Calculated results with some random noise added

approximate r2SCAN predicts that B migration by the interstitial mechanism in GaN (space group P63mc) (wurtzite, charge +1) has an activation energy for migration (within the (0 0 1) plane) of 1.96 eV. approximate r2SCAN gives interstitial F atoms in bcc Mo an energy barrier for diffusion (excluding formation) (in all three dimensions) of 0.14 eV. approximate r2SCAN gives the +1 state of As on interstitial sites in zinc-blende ZnTe a migration enthalpy (in all three dimensions) of 0.81 eV. approximate r2SCAN gives Sb interstitial in the +5 charge state in YOF (space group R-3m) (rhombohedral) (remark: r2SCAN's barrier changed by +0.55 eV from the smaller supercell to the larger, so it may not be converged in the cell's size; In r2SCAN a form with the displaced host atom further from the guest, or the host further rearranged, lies up to 0.5 eV below the lowest compact form; In r2SCAN the search met a form with two or more host atoms on other elements' sites, 2.2 eV under the path's top; The r2SCAN search in 96 sites also met a path whose top is at only about 1.3 eV; The lowest form's or the saddle's largest moves, in the smaller cell and then in HSE06, add up to over 0.8 Å, so HSE06's value is less sure) a migration barrier (within the (0 0 1) plane) of 2.53 eV.